Approximate values: calculated results with some random noise added.

Based on approximate DFT-HSE06, the binding energy E_b (E_F at the VBM, positive means attraction) for the Ge–In complex (Ge_Si–In_Si) in diamond cubic elemental silicon (Fd-3m) (remark: Ge_Si–In_Si(0) may not be converged) is estimated at about -0.24 eV.
System: the sulfur impurity occupying germanium site 4 in plane 4, surrounded by 3 Ge and 1 Si, at an amorphous Ti0.50(Si,Ge)0.50 contact on Si0.5Ge0.5 (sample 2); functional: approximate r2SCAN (VASP, relaxed); electron Schottky barrier shift Δφ_Bn: about -0.33 eV.
The approximate r2SCAN with hybrid band edges conduction band offset E_c(B0.9Sc0.1O1.5) − E_c(GaN) for B0.9Sc0.1O1.5 deposited on GaN (remark: a learned potential made the glass; this method failed a lab check: barrier for electrons) is 4.7 eV.
At the approximate r2SCAN+rVV10 with HSE06 band edges level, the valence band offset E_v(GdGaO3) − E_v(YScO3) for Pnma GdGaO3(100) on Pnma YScO3(100) (remark: 4f levels left out) is about -0.23 eV.
For Na as an interstitial at the interface of Ge on Si(001) (1.69×10¹⁴ per cm²), approximate DFT-HSE06 gives the segregation energy from bulk Ge as about -0.18 eV.
We report the approximate PBE0 binding energy E_b (Na_Ca (q = -1) + H_i (q = -1) ⇌ (Na_Ca-H_i) (q = -2), positive means attraction) for the Na–H complex (Na_Ca–H_i) in cubic calcium difluoride as about -0.5 eV.
Going by approximate HSE06 + spin-orbit coupling, the dopant segregation energy referenced to the bulk for Si-site Ga at the junction of amorphous Ti0.50Si0.50 with Si (sample no. 15, layer 1, site no. 3, local environment: 2 Ti, 3 Si) should be about -1.06 eV.
For a system consisting of Ni migration by the interstitial mechanism in Sc2O3 (Ia-3, bixbyite, charge 0), the approximate DFT-r2SCAN three-dimensional migration energy is about 0.7 eV.
Property: GB segregation energy E_seg per defect; system: a Σ5(310) Mo grain boundary with C at both interstitial site 2 and the loose substitutional site (2-fold supercell); approximate r2SCAN (Ansatz, relaxing) value: -0.54 eV.
Our approximate r2SCAN+rVV10 with HSE06 band edges estimate of the conduction band offset E_c(BaS) − E_c(K2PdCl6) for the BaS(100) (Fm-3m)/K2PdCl6(100) (Fm-3m) heterojunction is 2.66 eV.
System: the Mg–Mg complex (Mg_Si–Mg_Si) in β-trisilicon tetranitride (remark: the host may rearrange around Mg_Si–Mg_Si(0)); functional: approximate PBE0; binding energy E_b (Mg_Si (q = 0) + Mg_Si (q = 0) ⇌ (Mg_Si-Mg_Si) (q = 0), positive means attraction): 1.86 eV.
For Al migration by the vacancy mechanism in TiO2 (P42/mnm, rutile, on Ti's site, paired with a vacancy of Ti, charge -5) (remark: The guest and the vacancy have formal charges of one sign, so they may repel, and be kept together only by the definition), approximate DFT-HSE06 gives the highest solute-jump saddle-point energy E_sp as about 1.4 eV.
Q: What is the approximate DFT-HSE06 E(0/-1) - E_VBM for Mg on Si's site next to interstitial C in 4H-SiC (P63mc) (remark: Mg_Si–C_i can rearrange into a lower defect)? A: 1.96 eV.
The table lists the approximate r2SCAN with HSE06 band edges p-type barrier height for Pd2Ga on an AlGaN2(0001) substrate (remark: this method failed its lab check) as about 2.15 eV.
What does approximate r2SCAN+rVV10 with HSE06 band edges give for the conduction band offset E_c(Si) − E_c(SrBi2Ta2O9) of the Si(100) (Fd-3m)/SrBi2Ta2O9(100) (Cmc2_1) heterojunction? -0.8 eV.
As for Ama2 Sr2SnS4(100) on P21/c As2Se3(010), the valence band offset E_v(Sr2SnS4) − E_v(As2Se3) with approximate r2SCAN+rVV10 with HSE06 band edges comes out at -0.18 eV.
Result for the RbLuSe2(10-11) (R-3m)/MgSiN2(100) (Pna2_1) heterojunction, approximate r2SCAN+rVV10 with HSE06 band edges level, conduction band offset E_c(RbLuSe2) − E_c(MgSiN2): -1.7 eV.
